Machine-learning estimates, not calculations

LaGa2(0001)/LaGaO3(110)
functional: ML-r2SCAN+rVV10
remark: this method failed a lab check: work of separation
work of separation: 2 J/m²

Zr(10-10)/HoS(100)
functional: ML-r2SCAN+rVV10
work of separation: 2 J/m²

TaSi2(10-11)/Sr2Si(100)
functional: ML-r2SCAN+rVV10
remark: this method failed a lab check: work of separation
work of separation: 1.6 J/m²

Ir2P(100)/Zr2InN(0001)
functional: ML-r2SCAN+rVV10
work of separation: 6.5 J/m²